Compound  Symmetry  Functional  Remark  Predicted Eg [eV]
C6 Dy3 N2 Re3 Rh13 Ta6  P4/mmm, tetragonal  ML-r2SCAN  4f levels left out  0.0
Bi1 In1 Se2  R3m, rhombohedral  ML-r2SCAN+rVV10  -  0.3
La2Cu2Pd3Au2  Cc  ML-r2SCAN  -  0.0
PbPt3  Cmcm  ML-r2SCAN+rVV10  -  0.0
Bi3 Cu1 Ge5 Mo1 O18  P1, triclinic  ML-r2SCAN  -  0.8
Ga2BiO  I41/amd  ML-r2SCAN  -  0.0
HfPtGe  Pnma  ML-r2SCAN  -  0.0
CuGa2Si2N5  P1  ML-r2SCAN  -  1.6
Ga1 Hf1 Sc6  P4/mmm, tetragonal  ML-r2SCAN  -  0.0
Sc2Ti2In3O4  C2/m  ML-r2SCAN  -  0.0
ordered Na0.5Li0.5AlTe2  I-4, tetragonal  ML-r2SCAN+rVV10  -  2.8
Bi2 Ca2 Cs8 O13 Sr4  Immm, orthorhombic  ML-r2SCAN  -  2.1